{"formula": "Lu2Se3(0001) surface", "sg": "R-3c", "xc": "ML-RPBE", "DFT (RPBE) adsorption energy for O* [eV]": 1.77}
{"formula": "In0.3125Al0.6875As0.6875P0.3125/Al0.4375Ga0.5625Sb (substrate: InP(001))", "xc": "ML-HSE06+SOC", "remark": "this method failed a lab check", "band offset CBM(Al0.4375Ga0.5625Sb) − CBM(In0.3125Al0.6875As0.6875P0.3125) [eV]": 0.21}
{"formula": "a-As19Ge36S41Se4", "xc": "an ML model of a learned potential", "specific mass [g/cm^3]": 3.65}
{"formula": "GaP0.75Sb0.25/Al0.3125Ga0.6875As on GaAs(001)", "xc": "ML-HSE06+SOC", "remark": "this method failed a lab check", "band offset VBM(GaP0.75Sb0.25) − VBM(Al0.3125Ga0.6875As) [eV]": 0.26}
{"formula": "YIn3 on N-terminated diamond(001)", "xc": "ML-r2SCAN with HSE06 band edges", "remark": "this method failed a lab check", "Schottky barrier to the conduction band [eV]": 3.36}
{"formula": "Sn2NiCu2ZnHf", "sg": "Pmm2", "xc": "ML-r2SCAN meta-GGA", "ΔE_f [eV atom⁻¹]": -0.22}
{"formula": "PtEu2C2", "sg": "P-3m1", "xc": "ML-r2SCAN+rVV10", "bulk elastic modulus [GPa]": 75}
{"formula": "olivine-type ScLiGeO4(010) surface", "case": "from the bulk band edges", "xc": "ML-HSE06 hybrid DFT", "E_vac − E_VBM [eV]": 8.16}